{"formula": "Fe4CeP12", "sg": "Im-3, cubic", "case": "at 300 K", "xc": "ML-r2SCAN", "lattice thermal conductivity in 100 nm grains [W/(m K)]": 13.5}
{"formula": "WCuLu4SrO12", "sg": "P1, triclinic", "case": "at 300 K", "xc": "ML-r2SCAN+U", "lattice thermal conductivity in 100 nm grains [W/(m K)]": 2.38}
{"formula": "Lu2AcRbCs2S6", "sg": "P-1, triclinic", "case": "at 300 K", "xc": "ML-r2SCAN+rVV10", "lattice thermal conductivity in 100 nm grains [W/(m K)]": 1.28}
{"formula": "Ni2CdNa3I9", "sg": "Pnma, orthorhombic", "case": "at 300 K", "xc": "ML-r2SCAN+U", "lattice thermal conductivity in 100 nm grains [W/(m K)]": 0.423}
{"formula": "Na3MoO3F3", "sg": "R3", "case": "at 300 K", "xc": "ML-r2SCAN", "lattice thermal conductivity in 100 nm grains [W/(m K)]": 1.83}
{"formula": "Ni2BaO4", "sg": "I4_1/amd, tetragonal", "case": "at 300 K", "xc": "ML-r2SCAN+U", "lattice thermal conductivity in 100 nm grains [W/(m K)]": 4.8}
{"formula": "Be5SrTe6", "sg": "C2/m, monoclinic", "case": "at 300 K", "xc": "ML-r2SCAN+rVV10", "lattice thermal conductivity in 100 nm grains [W/(m K)]": 1.83}
{"formula": "Ba2As2O7", "sg": "P-1", "case": "at 300 K", "xc": "ML-r2SCAN", "lattice thermal conductivity in 100 nm grains [W/(m K)]": 0.85}
{"formula": "WCuZnO4", "sg": "Imma, orthorhombic", "case": "at 300 K", "xc": "ML-r2SCAN+U", "lattice thermal conductivity in 100 nm grains [W/(m K)]": 2.71}
{"formula": "MnBiO2Br", "sg": "C2/m, monoclinic", "case": "at 300 K", "xc": "ML-r2SCAN", "lattice thermal conductivity in 100 nm grains [W/(m K)]": 1.93}
{"formula": "SiNI", "sg": "R-3m, rhombohedral", "case": "at 300 K", "xc": "ML-r2SCAN+rVV10", "lattice thermal conductivity in 100 nm grains [W/(m K)]": 9.0}
{"formula": "ThBe2Ba2O6", "sg": "C2/m, monoclinic", "case": "at 300 K", "xc": "ML-r2SCAN", "lattice thermal conductivity in 100 nm grains [W/(m K)]": 1.83}